Estimates for ideal, clean interfaces

Ti(0001)/Y-terminated aluminium diboride-structured YB2(0001); surrogate r2SCAN+rVV10 (remark: this method has passed no lab check, and failed one on pairs that react); interface separation energy: 2.79 J m-2
V(110)/Cu3Al(001) stack; surrogate r2SCAN+rVV10; work of separation per unit area: 3.82 J m-2
Ti2AlC(0001)/PtS(100) stack; surrogate r2SCAN+rVV10 (remark: this method failed a lab check: work of separation); work of separation per unit area: 3.82 J m-2
AuSn(10-11)/tetragonal HfO2(101) stack; surrogate r2SCAN+rVV10 (remark: this method failed a lab check: work of separation); work of separation per unit area: 0.71 J m-2
Nb3Pt(100)/FeNi3(100) stack; surrogate r2SCAN+rVV10; work of separation per unit area: 5.05 J m-2
InNbO4(110)/cubic C(110) stack; surrogate r2SCAN+rVV10; work of separation per unit area: 1.36 J m-2
Rh(111)/RbTbS2(10-14) stack; surrogate r2SCAN+rVV10 (remark: this method failed a lab check: work of separation); work of separation per unit area: 1.59 J m-2
SrPd2(110)/ZrMo2(110) stack; surrogate r2SCAN+rVV10; work of separation per unit area: 4.04 J m-2
Immm Ti3B4(001) on P3221 SiO2(10-10); surrogate r2SCAN+rVV10 (remark: this method failed a lab check: work of separation); work of separation per unit area: 3.37 J m-2
Ga(111)/Ni3Se2(01-12) stack; surrogate r2SCAN+rVV10; work of separation per unit area: 1.72 J m-2
SrZnF4(101)/LaNbO4(110) stack; surrogate r2SCAN+rVV10; work of separation per unit area: 1.6 J m-2
Pt2Ge(10-10)/Cd(0001) stack; surrogate r2SCAN+rVV10; work of separation per unit area: 2.11 J m-2
Pt2Si(101)/KAuO2(001) stack; surrogate r2SCAN+rVV10 (remark: this method failed a lab check: work of separation); work of separation per unit area: 0.49 J m-2
Ti6Ge5(010)/Ir(100) stack; surrogate r2SCAN+rVV10; work of separation per unit area: 5.22 J m-2
CaAl4O7(100)/BaI2(001) stack; surrogate r2SCAN+rVV10; work of separation per unit area: 0.83 J m-2
MoP2(010)/GaO2H(100) stack; surrogate r2SCAN+rVV10 (remark: this method failed a lab check: work of separation); work of separation per unit area: 0.2 J m-2
Ge(100)/BaSnO3(110) stack; surrogate r2SCAN+rVV10; work of separation per unit area: 1.59 J m-2
Cr5B3(112)/Ag2ZnSiS4(010) stack; surrogate r2SCAN+rVV10 (remark: this method failed a lab check: work of separation); work of separation per unit area: 2.29 J m-2
TaIr3(100)/ZnGa2Te4(100) stack; surrogate r2SCAN+rVV10 (remark: this method failed a lab check: work of separation); work of separation per unit area: 2.36 J m-2
CoSi(100)/YF3(010) stack; surrogate r2SCAN+rVV10 (remark: this method failed a lab check: work of separation); work of separation per unit area: 0.44 J m-2
YSb(100)/KN3(001) stack; surrogate r2SCAN+rVV10 (remark: this method failed a lab check: work of separation); work of separation per unit area: 0.58 J m-2
PtTe(0001)/LaB6(111) stack; surrogate r2SCAN+rVV10; work of separation per unit area: 0.75 J m-2
In(101)/LaInO3(100) stack; surrogate r2SCAN+rVV10 (remark: this method failed a lab check: work of separation); work of separation per unit area: 0.9 J m-2
R-3m Bi3Se4(0001) on Pm-3m SrTiO3(110); surrogate r2SCAN+rVV10 (remark: this method failed a lab check: work of separation); work of separation per unit area: 0.34 J m-2